Calculated results with some random noise added

Mg on Hf's site next to Si on Hf's site in m-HfO2 was studied in approximate HSE06 (remark: the host may rearrange around Mg_Hf–Si_Hf(0)), where its binding energy for all-neutral constituents equals 1.44 eV.

Within approximate r2SCAN, Mo_Ir bound to a nearest-neighbour Ir vacancy in fcc Ir is found to have a migration barrier (in all three dimensions) of 2.93 eV.

Zn on Si's site next to interstitial Cr in silicon was studied in approximate HSE06, where its pair binding energy for a Fermi level at the valence band's top equals 1.55 eV.

Hf on In's site next to a vacancy of Zn in crystalline InGaZnO4, with Ga and Zn ordered in rows was studied in approximate HSE06, where its binding energy evaluated at the conduction band's bottom equals 0.83 eV.

Interstitially diffusing Li [+1] in cubic BN was studied in approximate HSE06, where its migration enthalpy (in all three dimensions) equals 0.96 eV.

Within approximate HSE06, the Al_Zn-V_Te complex in ZnTe [F-43m] (remark: the host may rearrange around Al_Zn–v_Te(-1); Al_Zn–v_Te can rearrange into a lower defect; v_Te can rearrange into a lower defect) is found to have a binding energy for E_F pinned at the conduction band's bottom of 1.75 eV.

Within approximate HSE06, Ti on the Si site beside Ge replacing a Si atom in β-Si3N4 is found to have a binding energy of the complex formed via Ge_Si(0) + Ti_Si(-1) → Ge_Si–Ti_Si(-1) of -0.24 eV.

Within approximate HSE06, the nearest-neighbour pair of the O-on-N substitution and Zr substituting for Al in wurtzite AlN is found to have a binding energy with pair and constituents neutral of 0.84 eV.

The V_Zn-H_i complex in cubic ZnSe was studied in approximate HSE06 (remark: the host may rearrange around v_Zn–H_i(+1)), where its +1/-1 level relative to the VBM equals 0.67 eV.

A nearest-neighbor pair of a vacancy on the C site and a missing C atom in 3C-SiC [F-43m] was studied in approximate HSE06, where its +3/+2 level, VBM-referenced equals 0.52 eV.

Within approximate HSE06, the nearest-neighbour configuration of H at an interstitial site and Cl substituting for O in alpha-Al2O3 is found to have a +2/0 level, VBM-referenced of 5.72 eV.

Within approximate HSE06, Mg on the Cu sublattice adjacent to interstitial H in Cu2O [Pn-3m] (remark: the host may rearrange around Mg_Cu–H_i(0)) is found to have a binding energy at E_F = mid-gap of 1.62 eV.